# Predictions of a model fitted to DFT for possibly hypothetical materials (not calculations)

With ML-DFT-r2SCAN, we obtain for the (131) surface of Sc₂La₄Ga₃N₃ [Cmcm] a surface energy of 1.0 J/m².
Calculations on a C substitutional on Se in Zn₂BeSe₃ [Cmc2₁] with an ML model of the study of a defect (r2SCAN, against HSE06's band edges, with one trapped carrier's self-interaction removed) (remark: further charges may be stable) yield a defect's formation energy in mid-gap, under the growth that favours it of 2.9 eV.
Calculations on Rb₂MoAu₂O₁₀ [I4̄3m] with an ML model of an optimally tuned hybrid with spin-orbit coupling yield an estimated band gap of 3.5 eV.
Calculations on the (120) surface of AlSiAs [Pmn2₁] with ML-DFT-r2SCAN yield an ionization potential of 5.2 eV.
With ML-r2SCAN+rVV10, we obtain for FeSn₃Ge₈Te₁₂ [P1] an estimated band gap of 0.1 eV.
Calculations on orthorhombic Sc₂Te₃(001) covered by monoclinic La₂Si₂O₇(011) with ML-r2SCAN+rVV10 with HSE06 band edges yield a valence offset (film less substrate) of -3.2 eV.
Calculations on the interchange of one Ga atom and one Mn atom in La₂MnGaAs₂O₂ [P4̄m2] (charge: 0) with ML-DFT-r2SCAN yield an energy to exchange two nearby atoms of 0.5 eV.
Calculations on KAuSe [Cmcm] (temperature: 300 K) with ML-r2SCAN+rVV10 yield an isotopically pure lattice thermal conductivity of 1.0 W/(m K).
With ML-r2SCAN+rVV10 with HSE06 band edges, we obtain for a vanadium substitutional on Ge in Cd₂GeSe₃ [Imm2] (Δμ at the growth limit of lowest defect ΔHf) (remark: further charges may be stable) a formation energy with Fermi level in mid gap of 1.0 eV.
Calculations on K₃Bi₇O₉Se₃ [P6₃] with ML-DFT-r2SCAN yield an energy of formation of -1.2 eV per atom.
With ML-DFT-r2SCAN, we obtain for Zn₂MgO₃ [Fm3̄c] an energy of formation of -2.0 eV per atom.
With ML-DFT-r2SCAN, we obtain for a dilute Ni impurity in Cu a heat of solution from its element of 0.1 eV.